# A fitted model's guesses for materials that may not exist (not calculations)

With ML-HSE06 on a learned potential's paths, we obtain for vacancy-mediated O self-diffusion in BiSbO3 (Pna21, #33) (ion charge: -2, path: the easiest) a migration barrier of 0.48 eV.
With ML-HSE06 on a learned potential's paths, we obtain for vacancy-mediated Te self-diffusion in CuZr2Hf4Te2 (P-62m, #189) (ion charge: -2, path: the easiest) a migration barrier of 1.96 eV.
Calculations on vacancy-mediated Ge self-diffusion in Ta4Ge3Pt2Rh15 (Pbam, #55) (path: the easiest) with ML-r2SCAN on a learned potential's paths yield a migration barrier of 2.01 eV.
Calculations on Y migration by the vacancy mechanism in Y2WO6 (P21/c) (charge: 3, path: the easiest) with ML-HSE06 on a learned potential's paths yield a migration barrier of 1.93 eV.